Machine-learning estimates, not calculations

estimated HSE06 gives the (Ag_Si + Sb_Si) complex in diamond cubic Si (remark: shallow levels aren't counted) a transition level above valence band (0/-1) of 0.79 eV. surrogate HSE06 gives Cl on Si's site next to P on Si's site in 4H-SiC in P63mc (remark: shallow levels aren't counted) a transition level above valence band (+4/+3) of 0.15 eV. ML-predicted HSE06 predicts that the (Se_O + Cuᵢ) complex in cubic O₃Sc₂ in Ia-3, No. 206 (remark: shallow levels aren't counted) has a transition level above valence band (+2/+1) of 2.29 eV. ML-predicted HSE06 predicts that the (Fe_Si + Zr_Si) complex in alpha-quartz O₂Si in P3₂21, No. 154 (remark: shallow levels aren't counted) has a transition level above valence band (0/-1) of 2.53 eV. ML-estimated HSE06 gives the (Crᵢ + Feᵢ) complex in A-type La₂O₃ (remark: shallow levels aren't counted) a transition level above valence band (+7/+6) of 0.79 eV. estimated HSE06 gives Cl on Te's site next to Nb on Cd's site in zinc-blende CdTe in F-43m (remark: shallow levels aren't counted) a transition level above valence band (+2/+1) of 0.96 eV. surrogate HSE06 gives the (Crᵢ + Kᵢ) complex in C in Fd-3m, No. 227 (remark: shallow levels aren't counted) a transition level above valence band (+1/0) of 3.52 eV. ML-HSE06 predicts that the (In_Si + Hᵢ) complex in beta-N₄Si₃ in P6₃/m, No. 176 (remark: shallow levels aren't counted) has a transition level above valence band (0/-2) of 4 eV.